Surrogate-model predictions

According to ML-predicted r2SCAN+rVV10, Fm-3m InTe(110) on Pm-3m Ti3InN(100) has an ideal work of separation of 1.96 J/m^2. At the ML-predicted r2SCAN+rVV10 level, R-3m Sr2NI(0001) on Pmn21 AgCd2GaS4(010) shows an ideal work of separation of 0.32 J/m^2. At the ML-predicted r2SCAN+rVV10 level, a tetragonal FePt(100)/tetragonal BiOF(001) junction (remark: this method failed a lab check: work of separation) shows an ideal work of separation of 0.91 J/m^2. According to ML-predicted r2SCAN+rVV10, a rhombohedral TlBiS₂(10-14)/cubic HfO₂(110) junction has an ideal work of separation of 0.79 J/m^2. At the ML-predicted r2SCAN+rVV10 level, an orthorhombic GeSe(001)/α-Li₃N(10-10) junction shows an ideal work of separation of 1 J/m^2. According to ML-predicted r2SCAN+rVV10, a cubic TbHg(100)/cubic LuMg(100) junction has an ideal work of separation of 2.84 J/m^2. According to ML-predicted r2SCAN+rVV10, a tetragonal NbPd₃(001)/cubic LaRh₂(111) junction has an ideal work of separation of 3.37 J/m^2. According to ML-predicted r2SCAN+rVV10, a tetragonal ZrH₂(101)/bcc Li(110) junction has an ideal work of separation of 1.43 J/m^2. At the ML-predicted r2SCAN+rVV10 level, a hexagonal MoC(11-20)/hexagonal BaNiO₃(11-20) junction (remark: this method failed a lab check: work of separation) shows an ideal work of separation of 1.98 J/m^2. According to ML-predicted r2SCAN+rVV10, a L12 NbRh₃(110)/γ-AgI(100) junction (remark: this method failed a lab check: work of separation) has an ideal work of separation of 1.73 J/m^2. According to ML-predicted r2SCAN+rVV10, a hexagonal TiSe(10-10)/cubic Mo₃Ge(100) junction has an ideal work of separation of 2.55 J/m^2. According to ML-predicted r2SCAN+rVV10, an Au(001)/ZrO₂(101) (tetragonal zirconia structure) stack (remark: this method failed a lab check: a work of adhesion's change between two substrates) has an ideal work of separation of 0.73 J/m^2. At the ML-predicted r2SCAN+rVV10 level, P63/mmc V2AlC(0001) on P-6m2 WC(10-10) shows an ideal work of separation of 6.39 J/m^2. At the ML-predicted r2SCAN+rVV10 level, a half-Heusler ThNiSn(110)/hexagonal BeO(0001)A junction shows an ideal work of separation of 1.88 J/m^2. According to ML-predicted r2SCAN+rVV10, R-3m MoB2(10-14) on P6/mmm YbSi2(10-11) has an ideal work of separation of 2.56 J/m^2. At the ML-predicted r2SCAN+rVV10 level, a Sn(100)/MgSiN₂(100) (β-NaFeO2 type) stack (remark: this method failed its lab check) shows an ideal work of separation of 1.23 J/m^2. According to ML-predicted r2SCAN+rVV10, a cubic ScPdSb(100)/cubic CdSe(110) junction has an ideal work of separation of 0.9 J/m^2. At the ML-predicted r2SCAN+rVV10 level, a hexagonal Ta₅N₆(0001)/cubic Ge(111) junction (remark: this method failed a lab check: work of separation) shows an ideal work of separation of 2.44 J/m^2. According to ML-predicted r2SCAN+rVV10, an In(101)/NbSi₂(11−21) (C40 type) stack (remark: this method has passed no lab check, and failed one on pairs that react) has an ideal work of separation of 1.88 J/m^2. At the ML-predicted r2SCAN+rVV10 level, an Ag(111)/SrF₂(110) (fluorite type) stack (remark: this method failed a lab check: a work of adhesion's change between two substrates) shows an ideal work of separation of 0.4 J/m^2. At the ML-predicted r2SCAN+rVV10 level, a hexagonal Zr₃Al₃C₅(0001)/hexagonal MoSe₂(0001) junction (remark: this method failed a lab check: work of separation) shows an ideal work of separation of 1.5 J/m^2. At the ML-predicted r2SCAN+rVV10 level, Pm-3n V3Sb(100) on Pm-3m FeNi3(100) shows an ideal work of separation of 4.65 J/m^2. At the ML-predicted r2SCAN+rVV10 level, I4/mmm ZrAl3(001) on Pa-3 ZnSe2(100) (remark: this method failed a lab check: work of separation) shows an ideal work of separation of 2.02 J/m^2. At the ML-predicted r2SCAN+rVV10 level, a fcc Cu(100)/orthorhombic CaCl₂(010) junction (remark: this method failed a lab check: work of separation) shows an ideal work of separation of 0.53 J/m^2. According to ML-predicted r2SCAN+rVV10, an orthorhombic NiSi(111)/cubic RbCaF₃(100) junction (remark: this method failed a lab check: work of separation) has an ideal work of separation of 0.85 J/m^2. At the ML-predicted r2SCAN+rVV10 level, a trigonal Te(10-10)/tetragonal Rb₂HgO₂(001) junction shows an ideal work of separation of 0.23 J/m^2. At the ML-predicted r2SCAN+rVV10 level, a fcc Pd(110)/tetragonal K₂MgH₄(001) junction (remark: this method failed a lab check: work of separation) shows an ideal work of separation of 1.68 J/m^2. According to ML-predicted r2SCAN+rVV10, a fcc Al(111)/rhombohedral AgInO₂(01-12) junction (remark: this method failed a lab check: work of separation) has an ideal work of separation of 1.67 J/m^2. According to ML-predicted r2SCAN+rVV10, an orthorhombic Pd₃S(111)/tetragonal MoSi₂(101) junction has an ideal work of separation of 3.73 J/m^2. At the ML-predicted r2SCAN+rVV10 level, a Na(110)/TiSi(110) (FeB type) stack (remark: this method has passed no lab check, and failed one on pairs that react) shows an ideal work of separation of 1.04 J/m^2. At the ML-predicted r2SCAN+rVV10 level, a cubic TiRu(110)/cubic SrZrO₃(100) junction (remark: this method failed a lab check: work of separation) shows an ideal work of separation of 2.29 J/m^2. According to ML-predicted r2SCAN+rVV10, a hexagonal LaGa₂(0001)/CdSb-type ZnAs(100) junction (remark: this method failed a lab check: work of separation) has an ideal work of separation of 2.31 J/m^2.